Approximate values: calculated results with some random noise added.

As for a Zn–O defect pair (ZnAl–ON) in wurtzite AlN (P6₃mc, No. 186) (remark: at or just beyond a band edge in HSE06), the transition level above valence band (0/-2) with approximate HSE06 comes out at 5.8 eV.
Checked the approximate PBE0 transition level above valence band (-3/-4) for a Ge–Ca defect pair (GeY–CaY) in cubic Y₂O₃ (remark: some electrons of Ca_Y–Ge_Y(-3) may be the host's own; some electrons of Ca_Y–Ge_Y(-4) may be the host's own) and got 6.23 eV.
We consider a W–C defect pair (WMo–CS) in 2H-MoS₂, for which the approximate HSE06 transition level above valence band (0/-1) is 0.41 eV.
The value we adopt for the approximate r²SCAN transition level above valence band (0/-2) of a H–F defect pair (Hᵢ–F_O) in baddeleyite (ZrO₂) (remark: at or just beyond a band edge in HSE06) is about 4.26 eV.
Evaluating the transition level above valence band (0/-1) for Ti on Hf's site next to interstitial F in monoclinic HfO2 (P21/c) (remark: the host may rearrange around Ti_Hf–F_i(0); Ti_Hf–F_i can rearrange into a lower defect) with approximate r²SCAN gives 0.5 eV.
In the approximate r²SCAN description of a N–N defect pair (NO–NO) in monoclinic HfZrO₄ (Pc, No. 7, atomically ordered alloy), the transition level above valence band (+2/+1) is about 1.35 eV.
The approximate HSE06 value of the transition level above valence band (0/-1) for a C–Ge defect pair (Cᵢ–Ge_Si) in 4H-SiC (P6₃mc, No. 186) is about 2.6 eV.
Note on a vacancy–N defect pair (VAl–NO) in theta-Al₂O₃ (remark: N_O–v_Al can rearrange into a lower defect): transition level above valence band (0/-2) with approximate PBE0 is about 2.59 eV.
For an Y–Ca defect pair (YAl–CaAl) in alpha-Al₂O₃, the approximate HSE06 transition level above valence band (+1/0) is about 0.38 eV.
This section concerns Al on Zr's site next to W on Hf's site in HfZrO4 (Pc, an ordered alloy), whose transition level above valence band (0/-1) in approximate PBE0 is 4.4 eV.
Using approximate r²SCAN, we find that the transition level above valence band (+1/-1) for a Sn–N defect pair (SnHf–NO) in m-HfO₂ is about 0.4 eV.
For a system consisting of a P–F defect pair (PSi–FO) in orthorhombic Si₂N₂O (Cmc2₁, No. 36), the approximate r²SCAN transition level above valence band (+1/0) is about 1.6 eV.
The approximate HSE06 prediction for the transition level above valence band (+2/+1) of Hf on In's site next to Li on Zn's site in InGaZnO4 (P2/m, an ordered alloy) is about -0.03 eV.
When a vacancy–Be defect pair (VN–BeAl) in wurtzite AlN (P6₃mc, No. 186) is treated with approximate r²SCAN, the transition level above valence band (+2/+1) is about 1.01 eV.
What does approximate r²SCAN give for the transition level above valence band (+1/0) of a Ni–Ga defect pair (Niᵢ–Ga_Si) in diamond cubic Si (remark: at or just beyond a band edge in HSE06)? about 0.38 eV.
Note on Li on Al's site in alpha-Al2O3 (R-3c) (remark: the host may rearrange around Li_Al(+2); the host may rearrange around Li_Al(+1)): transition level above valence band (+2/+1) with approximate r²SCAN is -0.27 eV.
Approximate HSE06 | Ti on the Al site (TiAl) in w-AlN | transition level above valence band (+1/0) | 3.84 eV
